Surrogate-model predictions

We ran ML-HSE06 on the O monovacancy and As at a site normally held by Zr side by side in baddeleyite (ZrO2) (remark: shallow levels aren't counted) and found that its thermodynamic -1/-2 level above the valence band is 4.41 eV.

We ran ML-HSE06 on an extra Cr atom between lattice sites adjacent to an interstitial F atom in monoclinic HfO2 (remark: shallow levels aren't counted) and found that its ε(0/-1) referenced to the valence band edge is 4 eV.

When the Na_Ga substitutional defect and the Li_i defect side by side in β-Ga2O3 is calculated with ML-HSE06 (remark: shallow levels aren't counted), the +1/0 ionization level above the VBM is 0.83 eV.